Neither calculated nor measured, every value below is a machine-learned model's estimate of what the named method would find. Some random noise has been added.

Method: ML-r2SCAN; property: energy of segregation (dopant at the optimal interface site minus dopant in the semiconductor); structure: a single titanium interstitial sitting between the ScGa2 (relaxed from COD 1523235) film and the Si(100) surface (remark: an idealized interface); value: about -0.9 eV.
In ML-r2SCAN, the solute segregation energy (energy with the dopant at its preferred interface site less that with it in the semiconductor) associated with the Mg/Si(110) interface with interstitial zinc (remark: an idealized interface) is about -2.5 eV.
At the ML-HSE06 level, the interstitial-to-cluster binding energy for the fluorine interstitial bound to a vacancy whose nearest neighbours include two S in Si (remark: all defects neutral) is 2.5 eV.
For the Ir/SiGe(110) interface with sulfur occupying one Si site (remark: an idealized interface), we find the ML-r2SCAN bulk-to-interface segregation energy to be -2.7 eV.
Q: What is the ML-HSE06 pairing energy (neutral pair from neutral constituents, positive = bound) for a Ni–Ca defect pair (Ni(Si)–Ca(Si)) in diamond cubic Si (#227)? A: 1.7 eV.
According to ML-HSE06, the E_b for neutral pair from neutral constituents (positive means attraction) for P on S's site next to Sb on Zn's site in zinc-blende ZnS (F-43m) equals 3.87 eV.
Estimated solute segregation energy (energy with the dopant at its preferred interface site less that with it in the semiconductor) for an interstitial lithium atom at an interface site in the HfZn2 (relaxed from COD 7221109)/Si(100) stack (remark: an idealized interface) (ML-r2SCAN): -0.79 eV.
With ML-HSE06, the binding energy (neutral pair from neutral constituents, positive means attraction) for an Ag–H defect pair (Ag_i–H_O) in α-stannous oxide is 0.83 eV.
At the ML-r2SCAN level, the interfacial work of separation (both surfaces relaxed, impurity retained by the one that binds it more strongly) for a layer of Ta(110) on a substrate of AlF3(10-10) with a sheet density of 1.2e15 oxygen atoms per cm² sandwiched between them (remark: not checked against measurements) is 0.3 J/m^2.
What does ML-HSE06 give for the E_bind for neutral pair from neutral constituents (> 0 is attractive) of the Be–Pt complex (Be_{Al}–Pt_{Al}) in alpha-Al2O3 (R-3c, rhombohedral)? about 1.1 eV.
In the case of a film of Ta(110) on AlF3(10-10) with sulfur at 8.3 atoms per nm² at the interface (remark: this method failed a lab check: a work of adhesion's change between two substrates), the separation energy per unit area (after relaxation, impurity kept on the side that minimizes the energy) from ML-r2SCAN+rVV10 is 0.4 J/m^2.
Next is a tungsten atom occupying a germanium lattice site paired with the vanadium interstitial in zinc-blende SiGe (an ordered alloy), where ML-HSE06 puts the binding energy (positive if they attract) (between neutral defects) at 2.12 eV.
Our ML-r2SCAN estimate of the segregation energy (final minus initial energy as the dopant leaves the semiconductor interior for the best interface site) for interstitial boron at an interface site in the amorphous Ta0.6Si0.4O2.3/Si(100) stack (remark: an idealized interface; a learned potential made the glass) is -1.3 eV.
The predicted relaxed work of adhesion for Cu(111)/Zr-terminated ZrB2(0001) with titanium at a coverage of 0.33 ML between film and substrate (remark: this method has passed no lab check, and failed one on pairs that react), using ML-r2SCAN+rVV10, is 4.2 J/m^2.
As for Cr(110) on WB(112) with 6.5 chromium atoms per square nanometre where the two meet (remark: this method has passed no lab check, and failed one on pairs that react), the separation energy per unit area (after relaxation, impurity kept on the side that minimizes the energy) with ML-r2SCAN+rVV10 comes out at about 3.5 J/m^2.
For the V(110)/LaAlO3(11-20) stack with nitrogen at a dose of 4.9e14 cm^-2 between the layers (remark: this method failed a lab check: a work of adhesion's change between two substrates), ML-r2SCAN+rVV10 gives the relaxed work of separation (impurity left on the energetically preferred surface) as 2.3 J/m^2.
With the ML-HSE06 functional, the complex binding energy (> 0 is attractive) for neutral pair from neutral constituents for the (O_i–N_O) defect complex in rutile SnO2 (#136) works out to 1.6 eV.
